Task: estimate the ML-r2SCAN+rVV10 result for amorphous H12N38Nb30Ta20 (2.798 g/cm3) (remark: a learned potential made the glass).
Answer: formation energy -0.64 eV/atom

Task: estimate the ML-DFT-r2SCAN result for amorphous Mo78Ni16Si6 (remark: a learned potential made the glass).
Answer: formation energy 0.19 eV/atom

Task: estimate the ML-r2SCAN+rVV10 result for amorphous Ag27Ga18Te55 (remark: a learned potential made the glass).
Answer: formation energy -0.14 eV/atom

Task: estimate the ML-DFT-r2SCAN result for amorphous Al25B4Co65Hf6 (remark: a learned potential made the glass).
Answer: formation energy -0.13 eV/atom

Task: estimate the ML-r2SCAN+rVV10 result for amorphous As13Ge10Sb11Se66 (remark: a learned potential made the glass).
Answer: formation energy -0.12 eV/atom

Task: estimate the ML-r2SCAN+rVV10 result for amorphous Sn0.33Zr0.31Zn0.24Al0.12O1.7 (remark: a learned potential made the glass).
Answer: formation energy -2.53 eV/atom

Task: estimate the ML-DFT-r2SCAN result for amorphous W65B27Ta8 (remark: a learned potential made the glass).
Answer: formation energy 0.09 eV/atom

Task: estimate the ML-r2SCAN+rVV10 result for amorphous Ba0.4Ge0.35B0.25O1.475 (remark: a learned potential made the glass).
Answer: formation energy -2.54 eV/atom

Q: What does ML-r2SCAN+rVV10 give for amorphous Si0.59B0.41OxNy (N/(N+O) = 0.5) (remark: a learned potential made the glass)?
A: The formation energy is -1.80 eV/atom.

Task: estimate the ML-DFT-r2SCAN result for amorphous B20Hf16Ni64 (remark: a learned potential made the glass).
Answer: formation energy -0.31 eV/atom

Q: What does ML-r2SCAN+rVV10 give for amorphous Ta0.38Nb0.24Hf0.19Ti0.19O2.31 (remark: a learned potential made the glass)?
A: The formation energy is -3.15 eV/atom.

Task: estimate the ML-r2SCAN+rVV10 result for amorphous Ge54Sb32Te14 (remark: a learned potential made the glass).
Answer: formation energy 0.14 eV/atom

Q: What does ML-r2SCAN+rVV10 give for amorphous La51Hf27Al22 oxynitride with 48% N (remark: a learned potential made the glass)?
A: The formation energy is -2.58 eV/atom.

Task: estimate the ML-r2SCAN+rVV10 result for amorphous Al0.33In0.3Ga0.2Sn0.17O1.585 (remark: a learned potential made the glass).
Answer: formation energy -2.26 eV/atom

Task: estimate the ML-r2SCAN+rVV10 result for amorphous Al60Ta21Hf19 oxide (remark: a learned potential made the glass).
Answer: formation energy -3.27 eV/atom

Q: What does ML-r2SCAN+rVV10 give for amorphous Al0.76Zr0.13In0.11O1.565 (remark: a learned potential made the glass)?
A: The formation energy is -3.12 eV/atom.